Estimates, from a fitted model

Columns: ML-estimated band gap [eV]; ML-estimated bulk modulus [GPa]
ZnMn₀.₈Si₀.₂O₃, 2.00 177
V₂₁Rb₄Se₂₅, 0.42 46.4
InHg₄P₃.₇₁Br₂.₂₉, 1.69 34.8
Cs2NaVO6, 2.87 31.5
GeGa₂Te (I-42d), 0.96 58
ZnP0.9Ge0.1S3, 2.95 33.6
Zn₁.₉Co₀.₁O, 2.04 110
BaYCuS2.25Se0.75, 2.26 57
Ba₀.₉₇Ca₀.₀₃O, 4.22 75
Li2CeTi6O15, 2.98 137
ZnCdSrSi₂O₇, 4.69 102
ZnO0.96F0.04, 3.34 138
In₃Ta₄Ca₄Na₃O₂₀, 4.15 140
Mg₀.₈₄Zn₀.₁₆O, 6.37 159
VLiCs₂Cl₆, 2.73 19.5
Rb2CdI4, 3.58 10.1
Ti₀.₉Sn₀.₁O₂, 3.20 204
AlCdSbS (R3m), 1.36 58
Sc₂P₂.₆Sb₀.₄N₇ (P-42₁m), 3.44 164
EuCrS3, 0.93 88
Ag3Bi6S10I (Pnma), 0.85 43.3
LiGeSb, 0.53 36.3
Ga₂CuCsS₄, 2.62 39.5
SrKAsS₄ (Pnma), 2.83 23.1